* TiB₂/Cd₂SeTe (110): ML-r2SCAN with HSE06 band edges (remark: this method failed a lab check) electron Schottky barrier -0.2 eV
* LaC₂/GaN (0001): ML-r2SCAN with HSE06 band edges (remark: this method failed a lab check) electron Schottky barrier 0.4 eV
* IrSi/3C-SiC (110): ML-r2SCAN with HSE06 band edges (remark: this method failed a lab check) electron Schottky barrier 0.7 eV
* ScNi₂Ga/CdSe (0001): ML-r2SCAN with HSE06 band edges (remark: this method failed a lab check) electron Schottky barrier -0.6 eV
* MoSi₂/Ge (111): ML-r2SCAN with HSE06 band edges (remark: this method failed a lab check) electron Schottky barrier 0.7 eV
* MgEr/AlGaN₂ (0001̄): ML-r2SCAN with HSE06 band edges (remark: this method failed a lab check; 4f levels left out) electron Schottky barrier 1.4 eV
* LaPd₅/β-Ga₂O₃ (2̄01): ML-r2SCAN with HSE06 band edges (remark: this method failed a lab check) electron Schottky barrier 0.3 eV
* Nb₃Sn/c-BN (001): ML-r2SCAN with HSE06 band edges (remark: this method failed a lab check) electron Schottky barrier 3.5 eV
* RuO₂/InGaP₂ (001): ML-r2SCAN with HSE06 band edges (remark: this method failed a lab check) electron Schottky barrier 0.9 eV
* NiP on Ga2AsSb(110): ML-r2SCAN with HSE06 band edges (remark: this method failed a lab check) electron Schottky barrier 0.1 eV
* Zr₂Ag/H-terminated diamond (111): ML-r2SCAN with HSE06 band edges (remark: this method failed a lab check) electron Schottky barrier 4.5 eV
* Zr3Au on H-terminated diamond(001): ML-r2SCAN with HSE06 band edges (remark: this method failed a lab check) electron Schottky barrier 4.4 eV
* IrGa on GaP(001): ML-r2SCAN with HSE06 band edges (remark: this method failed a lab check) electron Schottky barrier 1.2 eV
* Ti₃Pt/ZnSe (110): ML-r2SCAN with HSE06 band edges (remark: this method failed a lab check) electron Schottky barrier 0.6 eV
* NiB/diamond (111): ML-r2SCAN with HSE06 band edges (remark: this method failed a lab check) electron Schottky barrier 4.5 eV
* ZrB₁₂/CdTe (001): ML-r2SCAN with HSE06 band edges (remark: this method failed a lab check) electron Schottky barrier 0.3 eV
* YGa on ZnS(110): ML-r2SCAN with HSE06 band edges (remark: this method failed a lab check) electron Schottky barrier 0.8 eV
* RhO₂/AlN (0001): ML-r2SCAN with HSE06 band edges (remark: this method failed a lab check) electron Schottky barrier 3.8 eV
* Mg2La on Si(111): ML-r2SCAN with HSE06 band edges (remark: this method failed a lab check) electron Schottky barrier 0.3 eV
* Zr2Ga on ZnS(110): ML-r2SCAN with HSE06 band edges (remark: this method failed a lab check) electron Schottky barrier 1.0 eV
* IrGa/GaN (101̄0): ML-r2SCAN with HSE06 band edges (remark: this method failed a lab check) electron Schottky barrier 1.1 eV
* HfNi₂Ga/3C-SiC (110): ML-r2SCAN with HSE06 band edges (remark: this method failed a lab check) electron Schottky barrier 0.7 eV
* FeB₄/diamond (100): ML-r2SCAN with HSE06 band edges (remark: this method failed a lab check) electron Schottky barrier 4.6 eV
* PdGa on 3C-SiC(110): ML-r2SCAN with HSE06 band edges (remark: this method failed a lab check) electron Schottky barrier 0.8 eV
* LaIr5 on CdZnTe2(110): ML-r2SCAN with HSE06 band edges (remark: this method failed a lab check) electron Schottky barrier 0.3 eV
* Zr₃Au/Si (111): ML-r2SCAN with HSE06 band edges (remark: this method failed a lab check) electron Schottky barrier 0.3 eV
* TaSi₂/β-Ga₂O₃ (2̄01): ML-r2SCAN with HSE06 band edges (remark: this method failed a lab check) electron Schottky barrier 0.0 eV
* YSn₃/AlN (0001): ML-r2SCAN with HSE06 band edges (remark: this method failed a lab check) electron Schottky barrier 2.4 eV
* ScIr/Si (100), with Te segregation: ML-r2SCAN with HSE06 band edges (remark: this method failed a lab check) electron Schottky barrier 0.2 eV
* Ho/c-BN (001): ML-r2SCAN with HSE06 band edges (remark: this method failed a lab check; 4f levels left out) electron Schottky barrier 3.5 eV
* YTe/Si (110): ML-r2SCAN with HSE06 band edges (remark: this method failed a lab check) electron Schottky barrier 0.5 eV
* TaAl3 on SiGe(001): ML-r2SCAN with HSE06 band edges (remark: this method failed a lab check) electron Schottky barrier 0.6 eV